At the ML-r2SCAN+rVV10 level, SiO2(001) (I-42d) covered by cubic PbF2(111) shows an interface dipole of -2.61 eV.